Please note that all values here are machine-learned estimates of the indicated method's results, not actual calculations or measurements. Some random noise has been added.

In the case of one Zn atom in an interstitial position placed at the ScPt3 (relaxed from COD 1523300)-on-Si(111) interface (remark: an idealized interface), the dopant segregation energy from ML-predicted r2SCAN is -2.7 eV.
Modelling Li at an interstitial site in the interfacial region of Ti3Rh5/Si(110) (remark: an idealized interface) with ML-predicted r2SCAN, one finds that the interface segregation energy (lowest-energy interface site minus semiconductor bulk site) is -0.9 eV.
The short answer is that the ML-predicted r2SCAN interface segregation energy (lowest-energy interface site minus semiconductor bulk site) for the Mn interstitial in the interfacial region of IrGa/Si(111) (remark: an idealized interface) is about -2.0 eV.
Turning to S occupying one Ge site at the interface of Ge(001) with an overlayer of amorphous SiO2 (remark: an idealized interface; a learned potential made the glass), the ML-predicted r2SCAN solute segregation energy (energy with the dopant at its preferred interface site less that with it in the semiconductor) amounts to -1.6 eV.
